- Bi2CCl2 in R-3m, (0001) surface: ML-r2SCAN+rVV10 E_surf 0.11 J m-2
- beta-calcium metal, dilute Si impurity: ML-r2SCAN heat of solution ΔH_sol from the pure element -0.38 eV
- monoclinic Y₆NiPd₂ in P2₁/c, monoclinic: ML-r2SCAN formation energy per atom -0.48 eV atom⁻¹
- cubic ordered MgTe₀.₇₅S₀.₂₅ in P4̄3m, cubic, Sᵢ migration, path: the easiest: ML-r2SCAN+rVV10 on a learned potential's paths E_mig 0.66 eV
- amorphous ScLaOxNy (Sc:La = 59:41, O:N = 28:72): ML-r2SCAN (remark: a learned potential made the glass) ε(0) 27.1
- Ra3Ca4Mg2Se6S3 in P4/mnc, Pd on S's site, in the growth that favours it most: ML-r2SCAN+rVV10 with HSE06 band edges (remark: further charges may be stable) energy of defect formation with the Fermi level at the gap centre 1.56 eV
- ML GeS/Re(0001) interface: ML-r2SCAN+rVV10 unrelaxed work of separation W_sep 2.74 J m-2
- YAsTe3 in R3m, Te migration by the interstitial mechanism, path: the easiest: ML-r2SCAN+rVV10 on a learned potential's paths E_mig 0.33 eV
- cubic CaO(100)/orthorhombic K₂S₃(110): ML-r2SCAN+rVV10 with HSE06 band edges VBO (CaO − K₂S₃) -0.75 eV
- In₀.₃₁₂₅Ga₀.₆₈₇₅P/Al₀.₈₇₅Ga₀.₁₂₅As₀.₄₃₇₅P₀.₅₆₂₅ on AlAs₀.₈₇₅Sb₀.₁₂₅(001): ML-HSE06 + spin-orbit coupling (remark: this method failed a lab check) CBO (Al₀.₈₇₅Ga₀.₁₂₅As₀.₄₃₇₅P₀.₅₆₂₅ − In₀.₃₁₂₅Ga₀.₆₈₇₅P) -0.26 eV
- monoclinic LaCoN₃ in C2/m, monoclinic, at 300 K: ML-r2SCAN κL (isotopically pure) 2.57 W m⁻¹ K⁻¹
- hexagonal MgZnBeO₃ in P6₁, hexagonal, (112̄0) slab: ML-r2SCAN E_surf 1.27 J m-2